Surrogate-model predictions

ML-estimated r2SCAN+rVV10 run on cubic Ir3Ge7(110) grown on tetragonal MoO2(101) finished: work of separation = 1.61 J/m²
ML-estimated r2SCAN+rVV10 run on hexagonal Tc(0001) grown on orthorhombic Fe3Al2Si4(010) finished: work of separation = 3.98 J/m²